The numbers that follow are not calculations or measurements: all are machine-learned estimates of what the specified method would give. Some random noise has been added.

If ML-estimated DFT (r2SCAN) is used for one Ga atom in place of a host Si atom located at the Si (001)/a-La$_2$O$_3$ boundary (remark: an idealized interface; a learned potential made the glass), the resulting dopant segregation energy (positive if the dopant prefers the semiconductor interior to every interface site) is 0.0 eV.
Estimated dopant segregation energy for the Mg_Si substitutional defect at the interface of VPd$_3$ on SiGe (001) (remark: an idealized interface) (ML-estimated DFT (r2SCAN)): -3.0 eV.
The short answer is that the ML-estimated DFT (r2SCAN) segregation energy (final minus initial energy as the dopant leaves the semiconductor interior for the best interface site) for Bi substituting for Si where a-Nb$_2$O$_5$ meets Si (001) (remark: an idealized interface; a learned potential made the glass) is -0.3 eV.
For the In-on-Si substitution at the interface of Ti$_2$Pd$_3$ on Si (001) (remark: an idealized interface), the segregation energy (best interface site versus semiconductor bulk, negative values favour pile-up) at the ML-estimated DFT (r2SCAN) level of theory is -1.5 eV.
The short answer is that the ML-estimated DFT (r2SCAN) dopant segregation energy (positive if the dopant prefers the semiconductor interior to every interface site) for the As-on-Si substitution at the Si (001) face beneath a layer of a-SnO$_2$ (remark: an idealized interface; a learned potential made the glass) is about -0.6 eV.
The interface segregation energy (referenced to the dopant inside the semiconductor, negative if the best interface site attracts it) that ML-estimated DFT (r2SCAN) assigns to the Be-on-Si substitution sitting between the a-Y$_2$O$_3$ film and the SiGe (001) surface (remark: an idealized interface; a learned potential made the glass) is -1.1 eV.
For one N atom in an interstitial position located at the Ge (111)/PtSi boundary (remark: an idealized interface), the segregation energy (energy change on moving the dopant from inside the semiconductor to its most stable interface site) expected from ML-estimated DFT (r2SCAN) is -1.5 eV.
The ML-estimated DFT (r2SCAN) data give the interface segregation energy for an interface between Pt$_3$Sn and Si (001) containing an extra Ru atom between lattice sites (remark: an idealized interface) as -1.8 eV.
Modelling Be at a site normally held by Si at the junction of Pb and Si (111) (remark: an idealized interface) with ML-estimated DFT (r2SCAN), one finds that the best-site segregation energy (interface minus semiconductor interior) is -1.2 eV.
The ML-estimated DFT (r2SCAN) prediction for the best-site segregation energy (interface minus semiconductor interior) of Bi on the Ge sublattice placed at the Y$_2$Au-on-Ge (001) interface (remark: an idealized interface) is about -1.5 eV.
ML-estimated DFT (r2SCAN) puts the segregation energy per atom (most stable interface position minus a position inside the semiconductor) for a single Li interstitial at the Si (001) face beneath a layer of WC (WC type) (remark: an idealized interface) at -0.2 eV.
